Crystal  Theory  Remark  Electron Schottky barrier [eV]
film of ErSb on Si (100)  ML-r2SCAN with HSE06 band edges  this method failed a lab check; 4f levels left out  0.30
film of ZrRu₂ on ZnSe (001)  ML-r2SCAN with HSE06 band edges  this method failed a lab check  1.06